Neural-network predictions for possibly hypothetical materials (not first-principles results)

[ML-r2SCAN+rVV10 with HSE06 band edges] samarium oxysulfide (0001) (P-3m1)/barium stannate (110) (Pm-3m) heterojunction, fit 2 (remark: 4f levels left out): hole barrier from Sm2O2S into BaSnO3 = 1.59 eV
[ML-r²SCAN] Na2LaSe (space group P4/nmm), single Na ↔ Se site swap, charge: 0: formation energy of a close antisite pair = 1.42 eV
[ML-r2SCAN+rVV10] Na2TlSbCl6 (space group R3): estimated band gap = 3.52 eV
[ML-r2SCAN+rVV10] lanthanum oxyorthosilicate (100)–cadmium (0001) interface (remark: this method failed a lab check): W_sep = 0.71 J/m2